Surrogate-model predictions

* TiO2 (I41/amd), Ni migration by the interstitial mechanism, anatase, charge +4: estimated r2SCAN kinetic barrier to long-range diffusion 1.2 eV